Within ML-r²SCAN+rVV10, Zn0.43Ga0.29Al0.28O1.29 glass (remark: a learned potential made the glass) is found to have a density of 4.65 g/cm³.
amorphous Ge35In19Te46 was studied in ML-r²SCAN+rVV10 (remark: a learned potential made the glass), where its density equals 5.70 g/cm³.
non-crystalline Al0.51Ti0.49 was studied in ML-r²SCAN (remark: a learned potential made the glass), where its density equals 4.05 g/cm³.
lanthanum aluminum oxynitride glass (La0.57Al0.43ON0.333) was studied in ML-r²SCAN+rVV10 (remark: a learned potential made the glass), where its density equals 5.24 g/cm³.
Within ML-r²SCAN+rVV10, non-crystalline Hf0.65Sb0.19As0.16 (remark: a learned potential made the glass) is found to have a density of 11.88 g/cm³.
Zr0.91Ta0.09O2.04 glass was studied in ML-r²SCAN+rVV10 (remark: a learned potential made the glass), where its density equals 5.82 g/cm³.
amorphous Hf88P12 was studied in ML-r²SCAN (remark: a learned potential made the glass), where its density equals 13.27 g/cm³.
Te0.5S0.32Sb0.11Se0.07 glass was studied in ML-r²SCAN+rVV10 (remark: a learned potential made the glass), where its density equals 4.84 g/cm³.